# Surrogate-model predictions for materials that may not exist (not calculations)

Task: estimate the ML-r²SCAN+rVV10 with HSE06 band edges result for Fm-3m CsF(100) on P42/mnm TiO2(100), fit 2.
Answer: valence offset (film less substrate) 1.2 eV

Q: What does ML-r²SCAN+rVV10 with HSE06 band edges give for Cmce KO(010) on R-3c GaF3(0001)?
A: The valence offset (film less substrate) is 6.0 eV.